Estimates for ideal, clean interfaces

formula	theory	remark	work of separation [J/m²]
MgPd(110)/Zr3GeO8(101) interface	ML-predicted r2SCAN+rVV10	this method failed a lab check: work of separation	2.06
CuInSe2(101)/CsH(110) interface	ML-predicted r2SCAN+rVV10	-	0.79
CuAu(101) coating on rhombohedral trifluoride-structured AlF3(01−12)	ML-predicted r2SCAN+rVV10	this method failed a lab check: a work of adhesion's change between two substrates	0.45
LiGa(110)/KLaO2(10-14) interface	ML-predicted r2SCAN+rVV10	this method failed a lab check: work of separation	0.71